{"formula": "BaRhAgSb2", "sg": "P4/nmm", "xc": "ML-r2SCAN+rVV10", "shear modulus [GPa]": 31.7}
{"formula": "La5Y9Fe3GeRh26", "sg": "R3m", "xc": "ML-r²SCAN", "shear modulus [GPa]": 47.9}
{"formula": "NdMg4GaTe2Se4", "sg": "P4mm", "xc": "ML-r2SCAN+rVV10", "shear modulus [GPa]": 21.9}
{"formula": "KB6", "sg": "Pm-3m", "xc": "ML-r²SCAN", "shear modulus [GPa]": 112}
{"formula": "Sc8Sb", "sg": "I4/mmm", "xc": "ML-r²SCAN", "shear modulus [GPa]": 32.1}
{"formula": "Ti4Mn12Al8C7N", "sg": "P3m1", "xc": "ML-r²SCAN", "shear modulus [GPa]": 111}
{"formula": "SnSbO4", "sg": "Cmmm", "xc": "ML-r²SCAN", "shear modulus [GPa]": 76}
{"formula": "PtInSi2", "sg": "P21/m", "xc": "ML-r²SCAN", "shear modulus [GPa]": 43.1}